# Neural-network predictions (not simulated directly)

Calculations on Ca on the Ag site in orthorhombic NaAgSiF6 (space group Pnma) (growth conditions giving the lowest defect formation energy) with ML-r2SCAN with HSE06 band edges (remark: further charges may be stable) yield an E_form (EF at midgap) of 1.68 eV.

With an ML model of the study of a defect (r2SCAN+rVV10, against HSE06's band edges), we obtain for an interstitial Na atom in monoclinic CuHg2InSe4 (space group Cm) (remark: further charges may be stable) a defect formation enthalpy at mid-gap EF under the growth conditions most favourable to the defect of 0.42 eV.

With ML-r2SCAN with HSE06 band edges, we obtain for Se on P's site in FeP2 (space group Pnnm) (in the growth that favours it most) (remark: further charges may be stable) an E_form (EF at midgap) of 0.41 eV.

Calculations on S vacancy in KMg2ScS4 (space group R-3) (in the growth that favours it most) with ML-r2SCAN with HSE06 band edges (remark: further charges may be stable) yield an E_form (EF at midgap) of 0.52 eV.

With ML-r2SCAN+rVV10 with HSE06 band edges, we obtain for Zn on the Ge site in tetragonal Ag2CdGeSe4 (space group I-42m) (growth conditions giving the lowest defect formation energy) (remark: further charges may be stable) an E_form (EF at midgap) of 1.43 eV.

With ML-r2SCAN with HSE06 band edges, we obtain for Ag on the Cd site in monoclinic Cu2CdSiSe2S2 (space group C2) (growth conditions giving the lowest defect formation energy) (remark: further charges may be stable) an E_form (EF at midgap) of 0.05 eV.

With ML-r2SCAN with HSE06 band edges, we obtain for Na on As's site in Na3InAs2 (space group P21/c) (in the growth that favours it most) (remark: further charges may be stable) an E_form (EF at midgap) of 1.30 eV.

Calculations on an interstitial Mg atom in cubic La3Ga5O12 (lanthanum gallium garnet) (space group Ia-3d) with an ML model of the study of a defect (r2SCAN, against HSE06's band edges) (remark: further charges may be stable) yield a defect formation enthalpy at mid-gap EF under the growth conditions most favourable to the defect of 1.21 eV.

Calculations on a Se vacancy defect in cubic MnSe (manganese selenide) (space group Fm-3m) (growth conditions giving the lowest defect formation energy) with ML-r2SCAN+rVV10 with HSE06 band edges (remark: further charges may be stable) yield an E_form (EF at midgap) of 2.07 eV.

With ML-r2SCAN with HSE06 band edges, we obtain for interstitial N in ZnBe2N2 (space group Cmc21) (in the growth that favours it most) (remark: further charges may be stable) an E_form (EF at midgap) of 4.19 eV.

With an ML model of the study of a defect (r2SCAN, against HSE06's band edges), we obtain for Ge on the Sb site in orthorhombic KAlSb4 (space group Pnma) (remark: further charges may be stable) a defect formation enthalpy at mid-gap EF under the growth conditions most favourable to the defect of 0.25 eV.

With ML-r2SCAN with HSE06 band edges, we obtain for N on O's site in Ca2MgWO6 (space group P21/c) (in the growth that favours it most) (remark: further charges may be stable) an E_form (EF at midgap) of 2.09 eV.